# Neural-network predictions for real and hypothetical materials (not first-principles results)

ML-r²SCAN+U+rVV10 run on F3MoO (Cm) (remark: without LO-TO splitting) finished: highest zone-center phonon frequency = 891 cm-1
ML-r²SCAN+U+rVV10 run on F12NiP2 (P-1) (remark: without LO-TO splitting) finished: highest zone-center phonon frequency = 948 cm-1
ML-r²SCAN+U+rVV10 run on Cu2TiWO6 (P21/c) (remark: without LO-TO splitting) finished: highest zone-center phonon frequency = 851 cm-1
ML-r²SCAN+U run on MgNiO6ScTa (R3) (remark: without LO-TO splitting) finished: highest zone-center phonon frequency = 775 cm-1
ML-hybrid DFT (HSE06) run on GaO8Pb3Pm3Se (P-1) (remark: without LO-TO splitting) finished: highest zone-center phonon frequency = 651 cm-1
ML-hybrid DFT (HSE06) run on BaF4OTi (Pbcm) (remark: without LO-TO splitting) finished: highest zone-center phonon frequency = 857 cm-1
ML-hybrid DFT (HSE06) run on Ag2GeS4Zn (I-4) (remark: without LO-TO splitting) finished: highest zone-center phonon frequency = 383 cm-1
ML-DFT (r2SCAN) run on Al3CrO6 (aluminum chromium oxide) (R3) (remark: without LO-TO splitting) finished: highest zone-center phonon frequency = 744 cm-1
ML-DFT (r2SCAN) run on Y16AlGa3Se12 (yttrium aluminum gallium selenide) (P3) (remark: without LO-TO splitting) finished: highest zone-center phonon frequency = 256 cm-1
ML-r²SCAN+U run on O13PtTe6 (P-1) (remark: without LO-TO splitting) finished: highest zone-center phonon frequency = 786 cm-1
ML-r²SCANh run on GeMg2P4Si (I-4) (remark: without LO-TO splitting) finished: highest zone-center phonon frequency = 460 cm-1
ML-DFT (r2SCAN) run on RaPdO3 (radium palladium oxide) (P6_3/mmc) (remark: without LO-TO splitting) finished: highest zone-center phonon frequency = 601 cm-1
ML-hybrid DFT (HSE06) run on BaO5SiSn (C2/c) (remark: without LO-TO splitting) finished: highest zone-center phonon frequency = 969 cm-1
ML-DFT (r2SCAN) run on Bi2Si2O7 (P21/c) (remark: without LO-TO splitting) finished: highest zone-center phonon frequency = 1072 cm-1
ML-r²SCAN+U+rVV10 run on BiB3O10 (P1) (remark: without LO-TO splitting) finished: highest zone-center phonon frequency = 1609 cm-1
ML-r²SCANh run on Ac3AlS6 (actinium aluminum sulfide) (Cmc2_1) (remark: without LO-TO splitting) finished: highest zone-center phonon frequency = 433 cm-1